# ML estimates for known or invented materials (not first-principles results)

We ran ML-r2SCAN+rVV10 on fcc Pt(100) on trigonal SrMg2As2(0001) (remark: this method failed a lab check) and found that its separation work is 2.5 J/m2.
When Cr on BP(001) is calculated with ML-r²SCAN, the areal energy density of the interface is 1.9 J/m2.
We ran ML-r²SCAN on a neutral Hf vacancy in Sc3TaHf4 (Pm-3m) (Hf-rich) and found that its formation energy E_f is 1.9 eV.
When Zn0.375Mg0.625S0.4375Te0.5625/InSb0.25As0.75 on a (001) GaSb substrate is calculated with ML-HSE06 + SOC (remark: this method failed a lab check), the valence band offset ΔEv (positive if lower in InAs0.75Sb0.25) is -1.0 eV.
We ran ML-r²SCAN on the (10-14) surface of DyBeV2Pt5 (P-3m1) and found that its vacuum work function is 4.3 eV.
We ran ML-r²SCAN on Sc4NbV3Ir8Sb8 (C2) and found that its electron band mass is 1.4 m_e.
We ran an ML model of a learned potential on amorphous Si–Ba–Al–O–N (20.6 at.% Si, 9.4 at.% Ba, 9 at.% Al, 54.9 at.% O and 6.1 at.% N) and found that its mass density is 3.3 g/cm3.
We ran ML-HSE on K10VIn7Ge14O46 (Amm2) and found that its ion-clamped dielectric constant is 2.9.
We ran ML-r²SCAN on silicon dissolved at low concentration in Rh (rhodium) (Fm-3m) and found that its dissolution energy from the elemental solute is -1.6 eV.
We ran ML-r²SCAN on Ti8As2Si (C2/m) and found that its estimated energy gap is 0.0 eV.
When ScTaVIr (Pmmm) is calculated with ML-r²SCAN, the plasma frequency is 3.2 eV.
We ran ML-r2SCAN+rVV10 with HSE06 band edges on tetragonal ZrO2(101) with a fcc Cu(111) overlayer (remark: this method failed a lab check) and found that its n-type SBH is 1.7 eV.
When YZr3Rh4 (R-3m) is calculated with ML-r²SCAN, the bulk modulus is 146 GPa.
We ran ML-r²SCAN on La2AuAl2 (Cc) and found that its bulk modulus is 60 GPa.
When cubic ZnS(110) with a tetragonal CuAl2(211) overlayer is calculated with ML-r2SCAN+rVV10 with HSE06 band edges (remark: this method failed a lab check), the n-type SBH is 1.3 eV.
We ran an ML model of a dielectric-dependent hybrid + SOC on BiScO3/BaGeO3 on a (001) Ba0.5Sr0.5TiO3 substrate (remark: this method failed a lab check) and found that its valence band offset ΔEv (positive if lower in BaGeO3) is 0.8 eV.